README: all listed values are machine-learned estimates of what the stated method would give and should not be cited as calculations or measurements. Some random noise has been added.

ML-r2SCAN | interstitial Sc at the junction of HfB2 (AlB2 type) and Si(001) (remark: an idealized interface) | energy of segregation (dopant at the optimal interface site minus dopant in the semiconductor) | -1.0 eV
Within ML-r2SCAN, the energy of segregation (dopant at the optimal interface site minus dopant in the semiconductor) for the HfC/Ge(111) interface with a single Cu interstitial (remark: an idealized interface) comes to about -2.0 eV.
For Hf2Cu on Si(110) with the F interstitial at the interface (remark: an idealized interface), the dopant segregation energy (positive if the dopant prefers the semiconductor interior to every interface site) expected from ML-r2SCAN is -1.7 eV.
The ML-r2SCAN prediction for the dopant segregation energy (best interface site relative to the semiconductor interior, negative if the interface is preferred) of a single S interstitial at the interface of SiGe(110) with an overlayer of Hf5Ga3 (remark: an idealized interface) is -2.4 eV.
